All values below are estimates from a machine-learned model of what the named method would give, not calculations or measurements. Some random noise has been added.

Next is magnesium occupying one Si site in the interfacial region of TiNi₂Ga/Si(001) (remark: an idealized interface), where surrogate r2SCAN meta-GGA puts the segregation energy (energy change on moving the dopant from inside the semiconductor to its most stable interface site) at -2.6 eV.
Surrogate r2SCAN meta-GGA bulk-to-interface segregation energy for the Sr/Ge(111) heterointerface hosting one zinc atom in an interstitial position (remark: an idealized interface): about -0.5 eV.
Estimated segregation energy for substitutional tin on the Si site in the interfacial region of V₃Ge/Si(001) (remark: an idealized interface) (surrogate r2SCAN meta-GGA): -0.2 eV.
Here the interfacial dopant segregation energy for tin on a host lattice site at the buried interface of TiAl₂ (relaxed from COD 1528043)-covered Si(110) (remark: an idealized interface) is given by surrogate r2SCAN meta-GGA as -0.34 eV.
We consider an interface between V₅Si₃ and SiGe(110) containing zinc on a host lattice site (remark: an idealized interface), for which the surrogate r2SCAN meta-GGA best-site segregation energy is -1.4 eV.
Going by surrogate r2SCAN meta-GGA, the best-site segregation energy for a single tungsten interstitial at an interface site in the Zr₅Ge₃/Si(110) stack (remark: an idealized interface) should be -2.2 eV.
In the surrogate r2SCAN meta-GGA description of the Bi_Si substitutional defect at the boundary between Si(110) and a film of Zn (hcp) (remark: an idealized interface), the segregation energy (negative when the best interface site is more stable than a site inside the semiconductor) is -1.6 eV.
